Pb0.552Cd0.273Sr0.1662Ba0.0087F2 possesses an ML-estimated refractive index of 1.7.